{"formula": "melt-quenched amorphous Zr₃₀.₁Zn₄.₉O₆₅", "xc": "ML-r2SCAN with HSE06's shift", "remark": "a learned potential made the glass; this method failed a lab check", "estimated E_Tauc [eV]": 5.06}
{"formula": "Cr(110) on top of Si-ended Ti₃SiC₂(0001) (312 MAX type)", "xc": "ML-r2SCAN+rVV10", "remark": "this method failed a lab check", "ideal work of separation [J m-2]": 4.18}
{"formula": "AuBiHfSb₄", "sg": "No. 186", "xc": "ML-r2SCAN+rVV10", "formation enthalpy [eV/atom]": -0.14}
{"formula": "ordered RaSe₀.₂₅S₀.₇₅", "sg": "No. 65", "xc": "ML-HSE06", "high-frequency dielectric constant": 4.32}
{"formula": "amorphous SiO₂/HfO₂ interface modified by an oxide layer of 75 at.% Mg and 25 at.% Al on a cation basis", "xc": "ML-r2SCAN", "remark": "a learned potential made the glass; this method failed a lab check; the HfO2 is largely crystalline", "gate threshold voltage shift [V]": -0.254}
{"formula": "C₃Ir₆Ti₈V₄Zr₆", "sg": "No. 49", "xc": "ML-r2SCAN", "bare plasma frequency ωpl [eV]": 1.90}
{"formula": "O₅RuSr₃", "sg": "No. 146", "xc": "ML-r2SCAN", "bulk modulus B [GPa]": 103}
{"formula": "crystalline Au₃Al gate electrode on ZrO₂", "xc": "ML-r2SCAN", "remark": "a learned potential made the glass", "work per unit area to separate the interface without relaxation [J m-2]": 1.54}
{"formula": "MgSe", "sg": "Fm-3m", "case": "Li on Mg's site", "xc": "ML-r2SCAN with HSE06 band edges", "remark": "further charges may be stable", "ε(-/0) − Ev [eV]": 0.22}
{"formula": "Pb₃Ba gate electrode on HfO₂", "xc": "ML-r2SCAN", "remark": "a learned potential made the glass", "work per unit area to separate the interface without relaxation [J m-2]": 1.45}
{"formula": "β-Al₀.₇₅In₀.₂₅GaO₃/β-AlGaO₃ grown on β-Al₀.₅In₀.₂₅Ga₁.₂₅O₃(010)", "xc": "an ML model of a dielectric-dependent hybrid + SOC", "remark": "this method failed a lab check", "Ev(β-Al₀.₇₅In₀.₂₅GaO₃) - Ev(β-AlGaO₃) [eV]": 0.02}
{"formula": "melt-quenched amorphous germanium-silicon-selenium (18 at.% Ge, 8 at.% Si and 74 at.% Se)", "xc": "ML-r2SCAN+D3", "remark": "a learned potential made the glass", "formation energy [eV/atom]": -0.18}
{"formula": "melt-quenched amorphous Sr₂₄Ge₁₇.₄O₅₈.₇", "xc": "an ML model of a learned potential", "mass density (ρ) [g/cc]": 4.22}
{"formula": "tetragonal InGaAs₂(100) [zincblende (110)] on top of trigonal SnSe₂(0001)", "xc": "ML-r2SCAN+rVV10", "remark": "this method failed a lab check", "ideal work of separation [J m-2]": 0.29}
{"formula": "melt-quenched amorphous La₁₇.₉Si₉.₉Al₁₀.₃O₆₂", "xc": "ML-HSE06", "remark": "a learned potential made the glass", "estimated bandgap with tail states [eV]": 5.49}
{"formula": "PSnZr", "sg": "No. 109", "case": "phosphorus–tin anti-site defect pair, charge: 0", "xc": "ML-r2SCAN", "E_f (close antisite pair) [eV]": 0.78}